README: all listed values are machine-learned estimates of what the stated method would give and should not be cited as calculations or measurements. Some random noise has been added.

The interface segregation energy (lowest-energy interface site minus semiconductor bulk site) for Ni4B3 on Si(001) with C on a host lattice site at the interface (remark: an idealized interface), according to ML-predicted r2SCAN, is about -0.5 eV.
For the SrGe/Si(110) interface with the F_i defect (remark: an idealized interface), ML-predicted r2SCAN gives the segregation energy per dopant atom as -4.11 eV.
The short answer is that the ML-predicted r2SCAN relaxed separation energy per unit area for Au(001) in contact with NiSi(011) (MnP structure) across an interface containing 6.0 atoms/nm² of F (remark: not checked against measurements) is 0.3 J/m².
System: a single Ru interstitial sitting between the Mo film and the Si(001) surface (remark: an idealized interface); functional: ML-predicted r2SCAN; interface segregation energy: -2.1 eV.
The relaxed film-substrate work of separation for the In(101)/rock salt-type LiF(001) interface with 1 ML of F (remark: this method failed a lab check: a work of adhesion's change between two substrates), according to ML-predicted r2SCAN+rVV10, is 0.3 J/m2.
With ML-predicted HSE06, the defect-pair binding energy (all species neutral, positive for attraction) for one N atom in place of a host S atom and interstitial H side by side in bulk 2H-WS2 is 3.4 eV.
If ML-predicted HSE06 is used for a complex of vanadium on the Ti sublattice and substitutional Se on the O site at nearest-neighbour separation in anatase TiO2, the resulting association energy (energy released on pairing, with all species neutral) is about 0.3 eV.
Q: What is the ML-predicted r2SCAN+rVV10 relaxed separation work for the Sb(0001)/TiSi(210) (FeB structure) interface after the addition of 1.33 ML of B (remark: this method has passed no lab check, and failed one on pairs that react)? A: 1.1 J/m².
The entry for a defect pair in SiGe, ordered as zinc blende (the real alloy is random) with a single Cu interstitial next to As substituting for Si records the ML-predicted HSE06 pairing energy (isolated neutral defects minus neutral pair, positive if bound) as 0.5 eV.
